Surrogate-model predictions

| Crystal | Theory | Remark | Work of separation per unit area [J m⁻²] |
|---|---|---|---|
| tetragonal Ta₃B₂(110) covered by hexagonal Cr₂AlC(10-10) | ML-estimated r²SCAN+rVV10 | - | 3.5 |
| scheelite-type ZrGeO₄(112) covered by cubic Pd₃Sn(110) | ML-estimated r²SCAN+rVV10 | this method failed a lab check: work of separation | 1.5 |
| trigonal La₂O₂Se(0001) covered by hexagonal ScB₂(0001) | ML-estimated r²SCAN+rVV10 | this method failed a lab check: work of separation | 1.8 |
| Pm-3m MgAu(100) on Pm-3m TiIr3(110) | ML-estimated r²SCAN+rVV10 | - | 3.6 |
| P21/m NbSe3(001) on P21/m Ta2Se3(10-1) | ML-estimated r²SCAN+rVV10 | - | 0.7 |
| cubic LiZn(110) covered by cubic NiAl(110) | ML-estimated r²SCAN+rVV10 | - | 2.4 |
| β-Mn-type Mo₃Al₂C(100) covered by hexagonal BaAg₅(0001) | ML-estimated r²SCAN+rVV10 | - | 2.4 |
| rock-salt ThP(100) covered by cubic FeRh(110) | ML-estimated r²SCAN+rVV10 | - | 2.4 |